Surrogate-model predictions

According to surrogate DFT-HSE06, substitutional vanadium on the carbon site neighboring substitutional sulfur on the carbon site in 3C-SiC (remark: shallow levels aren't counted) has a (2+/+) thermodynamic transition level above the valence band edge of 1.95 eV.

According to surrogate HSE06, the nearest-neighbour configuration of Sn at a site normally held by Hf and the Se-on-O substitution in monoclinic HfO2 (P21/c) (remark: shallow levels aren't counted) has a thermodynamic charge transition level (+4/+2) from the valence band of 1.21 eV.

According to surrogate HSE06, a complex of a La_Al substitution and Re substituting for Al in corundum (Al2O3) (remark: shallow levels aren't counted) has a (+3/+2) level measured from the valence band maximum of 1.27 eV.